formula, space group, case, method, remark, ε(−1/0) − Ev [eV]
AgAlSiSe4, I-4, Se vacancy, ML-DD-RSH-CAM, further charges may be stable, 2.46
YB3O6, Ibam, O-site N, ML-HSE06, further charges may be stable, 2.76
CuAlCl4, P-42c, H interstitial defect, ML-HSE06, further charges may be stable, 2.10
NaCuSe2, P21/c, interstitial H, ML-HSE06, further charges may be stable, 0.86
Cu2CdGeTe4, I-42m, Ge-site Pt, ML-r2SCAN+rVV10 with HSE06 band edges, further charges may be stable, 0.47
Zn2SeS, R3m, Zn-site Li, ML-r2SCAN with HSE06 band edges, further charges may be stable, 0.11
Ta9VO25, I-4, vanadium-site Si, ML-r2SCAN with HSE06 band edges, further charges may be stable, 0.94
Ca3Al2N4, C2/c, Be on Al's site, ML-r2SCAN with HSE06 band edges, further charges may be stable, 0.71
AgGaSiTe4, I-4, vacant Ag site, ML-HSE06, further charges may be stable, 0.03
Sr2BN2F, Pnma, Po on F's site, ML-r2SCAN with HSE06 band edges, further charges may be stable, 1.42
SrYF5, C2/c, Y-site vanadium, ML-r2SCAN with HSE06 band edges, further charges may be stable, 6.47
In2Tc3Mo3F24, P1, vacant F site, ML-DD-RSH-CAM, further charges may be stable, 3.62
SnPb7S8, R3m, interstitial Pb, ML-r2SCAN+rVV10 with HSE06 band edges, further charges may be stable, 0.79
Ge3TeO8, Pmmm, interstitial Ge, ML-HSE06, further charges may be stable, 2.70
Y3SiTe6, C2/m, Te-site As, ML-r2SCAN with HSE06 band edges, further charges may be stable, 0.42
MgMn7TeS7, P-1, Mn-site N, ML-r2SCAN with HSE06 band edges, further charges may be stable, 0.92